Machine-learning estimates, not calculations

At the surrogate HSE level, a B–Nb defect pair ($\mathrm{B_{Si}}$–$\mathrm{Nb_{C}}$) in 4H-silicon carbide (remark: shallow levels aren't counted) shows a transition level above valence band (+2/+1) of 0.11 eV.
At the ML-estimated HSE level, a Be–H defect pair ($\mathrm{Be_{i}}$–$\mathrm{H_{i}}$) in monoclinic hafnium oxide shows a binding energy (positive if they attract) (Be_i(+2) + H_i(-1) → Be_i–H_i(+1)) of 1.48 eV.
At the estimated HSE level, a Mg–Ga defect pair ($\mathrm{Mg_{Ga}}$–$\mathrm{Ga_{i}}$) in gallium arsenide (GaAs) (remark: shallow levels aren't counted) shows a transition level above valence band (+2/0) of 0.89 eV.
According to ML-predicted HSE, a P–Sc defect pair ($\mathrm{P_{Hf}}$–$\mathrm{Sc_{Hf}}$) in ordered Hf$_{0.5}$Zr$_{0.5}$O$_{2}$ in Pc, monoclinic (ordered mixed crystal) has a binding energy (positive if they attract) (P_Hf(-1) + Sc_Hf(-1) → P_Hf–Sc_Hf(-2)) of 0.04 eV.
At the estimated HSE level, P on O's site next to interstitial H in wurtzite ZnO in P63mc shows a binding energy (positive if they attract) (Fermi level at mid-gap) of 0.89 eV.
According to ML-r²SCAN, Mo diffusing interstitially in ordered zinc-blende In$_{0.5}$Ga$_{0.5}$As (+4 charge state) has a migration barrier of 1.38 eV.
At the surrogate HSE level, a C–H defect pair ($\mathrm{C_{O}}$–$\mathrm{H_{i}}$) in zircon-type ZrSiO$_{4}$ shows a binding energy (positive if they attract) (C_O(+4) + H_i(+1) → C_O–H_i(+5)) of -0.34 eV.
At the ML-predicted HSE level, N diffusing interstitially in aluminum arsenide (AlAs) (+1 charge state) shows a migration barrier of 1.82 eV.
According to ML-HSE, Nb on In's site next to Ti on In's site in bixbyite In2O3 in Ia-3 has a binding energy (positive if they attract) (between neutral defects) of -0.5 eV.
At the ML-predicted HSE level, a Ta–vacancy defect pair ($\mathrm{Ta_{B}}$–$\mathrm{V_{B}}$) in hexagonal boron nitride (remark: shallow levels aren't counted) shows a transition level above valence band (+1/0) of 2.14 eV.
According to ML-HSE, Ge on Ga's site next to I on O's site in beta-Ga2O3 in C2/m (remark: shallow levels aren't counted) has a transition level above valence band (+2/0) of 4.07 eV.
At the surrogate HSE level, the Cl–vacancy pair moving on the O sublattice in bixbyite yttrium oxide (+3 charge state) shows a migration barrier of 1.52 eV.
According to surrogate HSE, a Fe–vacancy defect pair ($\mathrm{Fe_{Al}}$–$\mathrm{V_{N}}$) in aluminum nitride (AlN) has a binding energy (positive if they attract) (Fe_Al(-1) + v_N(0) → Fe_Al–v_N(-1)) of 1.79 eV.
According to surrogate r²SCAN, Be diffusing interstitially in rhombohedral yttrium oxyfluoride (+2 charge state) has a migration barrier of 1.13 eV.
According to ML-estimated HSE, Zr diffusing interstitially in cuprite cuprous oxide (+2 charge state) has a migration barrier of 0.72 eV.
At the ML-estimated HSE level, a Te–Li defect pair ($\mathrm{Te_{Ge}}$–$\mathrm{Li_{i}}$) in germanium (Ge) shows a binding energy (positive if they attract) (between neutral defects) of 0.06 eV.
According to estimated HSE, a Sc–Zr defect pair ($\mathrm{Sc_{Si}}$–$\mathrm{Zr_{Si}}$) in β-silicon nitride has a binding energy (positive if they attract) (Sc_Si(-1) + Zr_Si(-1) → Sc_Si–Zr_Si(-2)) of -0.43 eV.
According to estimated HSE, an Ag–Be defect pair ($\mathrm{Ag_{Si}}$–$\mathrm{Be_{i}}$) in quartz (silica) in P3$_{2}$21, trigonal (remark: shallow levels aren't counted) has a transition level below conduction band (-1/-3) of 1.38 eV.
According to surrogate r²SCAN, B diffusing interstitially in fluorite-type calcium fluoride (+1 charge state) has a migration barrier of 0.96 eV.
According to ML-predicted r²SCAN, the In–vacancy pair moving on the C sublattice in rock-salt tantalum carbide has a migration barrier of 4.53 eV.
At the ML-HSE level, a Re–Sn defect pair ($\mathrm{Re_{Ga}}$–$\mathrm{Sn_{Ga}}$) in gallium nitride (GaN) (remark: shallow levels aren't counted) shows a transition level above valence band (+1/0) of 2.6 eV.
At the ML-estimated HSE level, a Be–Sr defect pair ($\mathrm{Be_{In}}$–$\mathrm{Sr_{In}}$) in indium phosphide (InP) shows a binding energy (positive if they attract) (Fermi level at the valence band's top) of 0.71 eV.
At the ML-HSE level, As diffusing interstitially in bixbyite scandium oxide (-1 charge state) shows a migration barrier of 1.22 eV.
According to ML-estimated HSE, a Li–Si defect pair ($\mathrm{Li_{Ga}}$–$\mathrm{Si_{Ga}}$) in gallium phosphide (GaP) has a binding energy (positive if they attract) (Li_Ga(-1) + Si_Ga(+1) → Li_Ga–Si_Ga(0)) of 0.52 eV.
At the ML-predicted r²SCAN level, Pd diffusing interstitially in gallium antimonide (GaSb) (neutral) shows a migration barrier of 0.25 eV.
At the surrogate HSE level, an In–vacancy defect pair ($\mathrm{In_{Ge}}$–$\mathrm{V_{O}}$) in tetragonal germanium dioxide shows a binding energy (positive if they attract) (between neutral defects) of 3.1 eV.
At the ML-HSE level, Si replacing Al complexed with vanadium at an interstitial site in rhombohedral lanthanum aluminate shows a binding energy (positive if they attract) (Fermi level at mid-gap) of -0.13 eV.
According to ML-HSE, Lu on Zn's site next to interstitial Co in ZnTe in F-43m has a binding energy (positive if they attract) (Fermi level at mid-gap) of -0.17 eV.
At the surrogate HSE level, a Nb–Si defect pair ($\mathrm{Nb_{Hf}}$–$\mathrm{Si_{Hf}}$) in zircon-type hafnium silicate shows a binding energy (positive if they attract) (Nb_Hf(+1) + Si_Hf(0) → Nb_Hf–Si_Hf(+1)) of 0.16 eV.
At the ML-estimated r²SCAN level, the Nb–vacancy pair moving on the Mo sublattice in molybdenum (Mo) shows a migration barrier of 1.49 eV.
According to ML-HSE, interstitial Cr next to interstitial Fe in diamond cubic Si in Fd-3m (remark: shallow levels aren't counted) has a transition level above valence band (+1/0) of 1.03 eV.
According to estimated HSE, Hf on Sn's site next to Sr on Sn's site in rutile SnO2 in P42/mnm has a binding energy (positive if they attract) (Hf_Sn(0) + Sr_Sn(+2) → Hf_Sn–Sr_Sn(+2)) of 0.46 eV.